Predictions of a model fitted to DFT for materials that may not exist

Task: estimate the ML-HSE06 + SOC result for the Al0.875Ga0.125As0.25Sb0.75–InAs1−xPx (x = 0.625) heterointerface, (001) orientation, at the in-plane lattice constant of GaSb (remark: this method failed a lab check).
Answer: CBO (InAs0.375P0.625 − Al0.875Ga0.125As0.25Sb0.75) -0.97 eV

Task: estimate the ML-HSE06 + SOC result for GaAs/Al0.25Ga0.75P0.6875Sb0.3125 on GaAs(001) (remark: this method failed a lab check).
Answer: CBO (Al0.25Ga0.75P0.6875Sb0.3125 − GaAs) 0.26 eV